Surrogate-model predictions

ML-estimated HSE06 gives the nearest-neighbour pair of the Y_Ga substitutional defect and Sr substituting for Ga in wurtzite GaN a binding energy (positive if they attract) (between neutral defects) of 0.01 eV.

ML-predicted HSE06 predicts that a single Ga atom replacing Ge directly beside the Ge_i defect in diamond-cubic Ge [Fd-3m] has an energy gain upon Ga_Ge(-1) + Ge_i(+2) → Ga_Ge–Ge_i(+1) of 1.13 eV.

ML-estimated HSE06 predicts that a complex of silver substituting for indium and a carbon interstitial in bixbyite In2O3 has a binding energy (positive if they attract) (Ag_In(-2) + C_i(+4) → Ag_In–C_i(+2)) of 4.28 eV.

surrogate hybrid DFT (HSE06) predicts that the vanadium interstitial adjacent to a tungsten atom occupying a lanthanum lattice site in rhombohedral perovskite LaAlO$_{3}$ has an E$_{b}$ for W$_{La}^{+}$ + vanadium$_{i}^{2+}$ → (W$_{La}$–vanadium$_{i}$)$^{3+}$ (positive = bound) of 0.91 eV.

surrogate HSE06 gives a complex of Ta substituting for Zn and interstitial H in zinc-blende ZnSe a reaction energy gain for Ta_Zn(+1) + H_i(-1) → Ta_Zn–H_i(0) of 0.95 eV.

surrogate HSE06 gives a single F interstitial and one Co atom in an interstitial position side by side in m-ZrO2 a binding energy with the Fermi level at the host's own trapped hole's level of -0.06 eV.

ML-HSE06 gives the Ge-on-Si substitution and Nb at a site normally held by Si side by side in quartz (SiO2) [P3221] a binding energy at E_F = the conduction band's bottom of 0.03 eV.

ML-estimated HSE06 predicts that Be on Si's site next to Y on Hf's site in zircon-type HfSiO4 has a fixed-charge binding energy (q = -2) of -0.14 eV.

estimated HSE06 predicts that the first-neighbour pair formed by a single Ga atom replacing Si and the Ni_i defect in 4H-SiC has a binding energy (positive if they attract) (Ga_Si(-1) + Ni_i(+1) → Ga_Si–Ni_i(0)) of 0.84 eV.

ML-HSE06 predicts that the Ba_Hf-O_i pair in monoclinic HfO2 [P21/c] has an energy gain upon Ba_Hf(-2) + O_i(0) → Ba_Hf–O_i(-2) of 0.97 eV.

estimated HSE06 gives W on Al's site next to interstitial Cl in w-AlN a charge-conserving binding energy for W_Al(+1) + Cl_i(0) → W_Al–Cl_i(+1) of 1.53 eV.

ML-HSE06 predicts that a nearest-neighbor pair of substitutional Hf on the Ca sublattice and a Br atom occupying a F site in fluorite CaF2 has a stabilization energy of the pair in Br_F(-1) + Hf_Ca(-1) → Br_F–Hf_Ca(-2) of 0.9 eV.

estimated hybrid DFT (HSE06) gives a complex of a Si dopant on a Zn site and vanadium at an interstitial site in zinc monoxide a binding energy of the complex (Si_Zn[2+] + vanadium_i[+] + 2 e⁻ → (Si_Zn–vanadium_i)[+], energy cost of separating the pair) of -0.36 eV.

ML-predicted HSE06 gives Mg substituting for Hf in the first coordination shell of an interstitial H atom in HfZrO4 [Pc] (an ordered alloy) a binding energy (positive if they attract) (Mg_Hf(+1) + H_i(+1) → Mg_Hf–H_i(+2)) of 0.37 eV.

surrogate HSE06 gives the first-neighbour pair formed by a single Sr atom replacing B and the La_B substitutional defect in hexagonal BN a binding energy (positive if they attract) (La_B(0) + Sr_B(-1) → La_B–Sr_B(-1)) of 1 eV.

ML-HSE06 predicts that a nearest-neighbor pair of a La_Al substitution and K substituting for Al in sapphire (Al2O3) has a complex binding energy for total charge -1 of 0.71 eV.

surrogate HSE06 predicts that the Ca_Si substitutional defect with a vacant Si site as its nearest neighbour in β-Si3N4 has a binding energy (positive if they attract) (Fermi level at the valence band's top) of 3.4 eV.

surrogate HSE06 gives the Zn_Si-Mn_i complex in silicon a complex binding energy for total charge +1 of 2.03 eV.

estimated HSE06 gives a nearest-neighbor pair of interstitial Cr and substitutional As on the O sublattice in litharge-type SnO a reaction energy gain for As_O(-1) + Cr_i(+2) → As_O–Cr_i(+1) of 0.91 eV.

ML-estimated HSE06 predicts that substitutional Hf on the Sc sublattice next to the Sc vacancy in bixbyite Sc2O3 has a binding energy with the Fermi level at mid-gap of 0.98 eV.

ML-estimated HSE06 predicts that Ta substituting for Ge beside N on the O site in alpha-quartz GeO2 [P3121] has a reaction energy gain for N_O(+1) + Ta_Ge(+1) → N_O–Ta_Ge(+2) of -0.86 eV.

ML-predicted HSE06 predicts that a Cu interstitial beside substitutional Ga on the Mg sublattice in MgO [Fm-3m] has a complex binding energy, Ga_Mg(+1) + Cu_i(+1) → Ga_Mg–Cu_i(+2) of -0.24 eV.

ML-predicted HSE06 predicts that a nearest-neighbor pair of a Si_C substitution and a N_C substitution in C [Fd-3m] has a binding energy (positive if they attract) (between neutral defects) of 1 eV.